Surrogate-model predictions

- zinc-blende boron nitride (space group #216), diffusion of interstitial Ru, q=+2: ML-DFT-HSE06 migration barrier 3.21 eV
- 4H-SiC (space group P63mc), As on Si's site next to Se on Si's site: ML-DFT-HSE06 association energy (positive = bound) for (As_{Si}–Se_{Si})[3+] from As_{Si}[+] + Se_{Si}[2+] -0.94 eV
- ZB gallium arsenide, Mg-Ni pair (Mg_{Ga}–Ni_{i}): estimated DFT-HSE06 association energy (positive = bound) for (Mg_{Ga}–Ni_{i})[+] from Mg_{Ga}[-] + Ni_{i}[2+] 0.83 eV
- wurtzite gallium nitride, Mg-Y pair (Mg_{Ga}–Y_{Ga}): surrogate DFT-HSE06 association energy (positive = bound) for neutral pair from neutral constituents 0.08 eV